At the ML-r²SCAN level, CuMoPt6 [P4/mmm] shows an elastic constant C12 of 213 GPa.

At the ML-r²SCAN level, Ca2Cu3Rh [R-3m] shows an elastic constant C12 of 63 GPa.

At the ML-r²SCAN+rVV10 level, Be4P3 [Pbam] shows an elastic constant C12 of 45 GPa.

According to ML-r²SCAN, Be2Co3Cl7 [Cm] has an elastic constant C12 of 13 GPa.

At the ML-r²SCAN+U level, NbV2O6 [P1] shows an elastic constant C12 of 101 GPa.

At the ML-r²SCAN+rVV10 level, NbTaSe2S2 [P-6m2] shows an elastic constant C12 of 61 GPa.

At the ML-r²SCAN level, As4Cu15In6Sb5 [R-3m] shows an elastic constant C12 of 65 GPa.

According to ML-r²SCAN+rVV10, Ba2GaMnSe5 [Cmc21] has an elastic constant C12 of 27 GPa.